Surrogate-model predictions for real and hypothetical materials (not calculations)

Rh(111) on LaScO3(010) (orthorhombic perovskite structure) was studied in ML-r2SCAN+rVV10 with HSE06 band edges, where its n-type Schottky barrier height equals 3.49 eV.
Within ML-r2SCAN+rVV10 with HSE06 band edges, P213 RhSi(110) on Pnma YF3(010) (remark: this method failed a lab check) is found to have an n-type Schottky barrier height of 3.86 eV.